Estimated by a model fitted to DFT

| formula | functional | ideal work of separation [J m⁻²] |
|---|---|---|
| cubic Co₂MnSi(110)/cubic yttrium sesquicarbide (110) | ML-predicted r2SCAN+rVV10 | 2.57 |